Machine-learning estimates, not calculations

compound	theory	remark	result
P63/mmc Nb2AlC(0001) on P-6m2 TaN(10-11)	estimated r2SCAN+rVV10	-	work of separation (WoS) 4.87 J/m²
I41/amd Sn(110) on P42/nmc Nb4O5(101)	estimated r2SCAN+rVV10	-	work of separation (WoS) 1.91 J/m²
P63/mmc Mg(0001) on Fm-3m PtSn2(111)	estimated r2SCAN+rVV10	-	work of separation (WoS) 1.26 J/m²
cubic SrPd2(100)/cubic LaMg2(100) stack	estimated r2SCAN+rVV10	-	work of separation (WoS) 2.48 J/m²
P6/mmm BaAg5(0001) on Pm-3m Pd3Sn(111)	estimated r2SCAN+rVV10	-	work of separation (WoS) 2.29 J/m²
Fm-3m CaS(100) on P63/mmc CuScO2(11-20)	estimated r2SCAN+rVV10	-	work of separation (WoS) 1.1 J/m²
hexagonal WC(10-11)/cubic ScSb(100) stack	estimated r2SCAN+rVV10	-	work of separation (WoS) 2.27 J/m²
hexagonal Zr(10-11)/cubic TmAu(100) stack	estimated r2SCAN+rVV10	-	work of separation (WoS) 3.17 J/m²
La(111)/SiO2(101) (α-cristobalite type) interface	estimated r2SCAN+rVV10	this method failed a lab check: a work of adhesion's change between two substrates	interfacial cleavage energy 0.34 J/m²
monoclinic NbAs2(10-1)/hexagonal BaAgSb(10-12) stack	estimated r2SCAN+rVV10	this method failed a lab check: work of separation	work of separation (WoS) 1.15 J/m²
orthorhombic Nb2B3(010)/chalcopyrite AgGaTe2(101) stack	estimated r2SCAN+rVV10	this method failed a lab check: work of separation	work of separation (WoS) 2.4 J/m²
tetragonal NbPd3(101)/orthorhombic MoO3(100) stack	estimated r2SCAN+rVV10	this method failed a lab check: work of separation	work of separation (WoS) 2.75 J/m²
hexagonal NbN(10-10)/rock-salt LiI(100) stack	estimated r2SCAN+rVV10	this method failed a lab check: work of separation	work of separation (WoS) 0.39 J/m²
I4/mcm V5Si3(100) on Fm-3m Rh2P(111)	estimated r2SCAN+rVV10	-	work of separation (WoS) 4.27 J/m²
tetragonal HfH2(101)/chalcopyrite CuInTe2(110) stack	estimated r2SCAN+rVV10	this method failed a lab check: work of separation	work of separation (WoS) 1.19 J/m²
Pm-3m BaMoO3(100) on Pca21 Bi2MoO6(110)	estimated r2SCAN+rVV10	this method failed a lab check: work of separation	work of separation (WoS) 1.51 J/m²
orthorhombic BaSiO3(001)/orthorhombic PtF4(010) stack	estimated r2SCAN+rVV10	-	work of separation (WoS) 0.67 J/m²
ferroelectric orthorhombic ZrO2(100)/orthorhombic Ca2Si(011) stack	estimated r2SCAN+rVV10	-	work of separation (WoS) 1.29 J/m²
R-3m SrZrN2(10-14) on Fm-3m Li2S(110)	estimated r2SCAN+rVV10	-	work of separation (WoS) 0.6 J/m²
fcc Co(100)/hexagonal NbN(10-10) stack	estimated r2SCAN+rVV10	-	work of separation (WoS) 3.22 J/m²
Cmcm YGe3(021) on R-3m Y2C(0001)	estimated r2SCAN+rVV10	-	work of separation (WoS) 2.46 J/m²
P63/mcm Hf5Ge3(10-10) on R-3m KHoS2(10-14)	estimated r2SCAN+rVV10	this method failed a lab check: work of separation	work of separation (WoS) 1.66 J/m²
chalcopyrite ZnSnSb2(101)/orthorhombic Rb2S5(001) stack	estimated r2SCAN+rVV10	-	work of separation (WoS) 0.5 J/m²
cubic CoGa(111)/trigonal SiTe2(0001) stack	estimated r2SCAN+rVV10	-	work of separation (WoS) 2.15 J/m²